Values estimated by a neural network for possibly hypothetical materials (not calculations)

Crystal & Space group & Theory & Formation energy [eV per atom] \\
\hline
Mg$_{2}$Rh$_{4}$Cu$_{3}$ & P$\bar{3}$m1 & ML-DFT-r2SCAN & -0.16 \\